# Values estimated by a neural network for known or invented materials (not first-principles results)

When LiYSb2O7 [C2, No. 5] is calculated with ML-r²SCAN, the spacing of the two lowest CBs is 2.91 eV.
We ran ML-r²SCAN+rVV10 on K2Te2MoS9 [P4mm, No. 99] (at 300 K) and found that its median group speed of heat-conducting phonon modes is 1.50 km s⁻¹.
We ran ML-r²SCAN on Sr4Fe3Co2Ag3GeP4 [C2/m, No. 12] and found that its average acoustic velocity is 2.70 km s⁻¹.
We ran ML-r²SCAN on Ba2Pt7Mn12 [P4/mmm, No. 123] and found that its product of resistivity and electron mean free path along the most favourable axis is 24.1 ×10⁻¹⁶ Ω m².